# Predictions of a model fitted to DFT (not calculations)

Formula; Method; Remark; Vt shift [V]
amorphous SiO2–HfO2 dielectric stack incorporating a layer of Ga–Ag–O with cation fractions of 75% Ga and 25% Ag; ML-r2SCAN meta-GGA; "a learned potential made the glass; this method failed a lab check; the HfO2 is largely crystalline"; -0.33
amorphous SiO2–HfO2 dielectric stack incorporating a layer of Yb–Ca–O with cation fractions of 75% Yb and 25% Ca; ML-r2SCAN meta-GGA; "a learned potential made the glass; this method failed a lab check; the HfO2 is largely crystalline"; -0.44
amorphous SiO2–HfO2 dielectric stack incorporating a layer of Dy–Tl–O with cation fractions of 50% Dy and 50% Tl; ML-r2SCAN meta-GGA; "a learned potential made the glass; this method failed a lab check; the HfO2 is largely crystalline"; -0.80
amorphous SiO2–HfO2 dielectric stack incorporating a layer of Pr–Ta–O with cation fractions of 75% Pr and 25% Ta; ML-r2SCAN meta-GGA; "a learned potential made the glass; this method failed a lab check; the HfO2 is largely crystalline"; -0.45
amorphous SiO2–HfO2 dielectric stack incorporating a layer of Zr–Te–O with cation fractions of 75% Zr and 25% Te; ML-r2SCAN meta-GGA; "a learned potential made the glass; this method failed a lab check; the HfO2 is largely crystalline"; -0.31
amorphous SiO2/HfO2 interface with 10.9×10¹⁴ tin atoms per cm² added as an oxide layer; ML-r2SCAN meta-GGA; "a learned potential made the glass; this method failed a lab check; the HfO2 is largely crystalline"; -0.02
amorphous SiO2–HfO2 dielectric stack incorporating a layer of Gd–Al–O with cation fractions of 50% Gd and 50% Al; ML-r2SCAN meta-GGA; "a learned potential made the glass; this method failed a lab check; the HfO2 is largely crystalline"; -0.21
amorphous SiO2–HfO2 dielectric stack incorporating a layer of Sn–B–O with cation fractions of 75% Sn and 25% B; ML-r2SCAN meta-GGA; "a learned potential made the glass; this method failed a lab check; the HfO2 is largely crystalline"; -0.04